- Ni5SnBi(111) surface (Cmcm): ML-RPBE surface formation energy 0.82 J/m^2
- MgSe (magnesium selenide) (P4/nmm), (001) slab: ML-r2SCAN+rVV10 IP 5.98 eV
- PdPo7O16 (P1): ML-DFT (r2SCAN) isotopically pure average lattice thermal conductivity at 300 K (r2SCAN, BTE) 1.50 W/mK
- amorphous silicon scandium oxynitride (Si0.91Sc0.09O1.039N0.61): ML-DFT (r2SCAN) (remark: a learned potential made the glass) formation energy E_f -2.19 eV/atom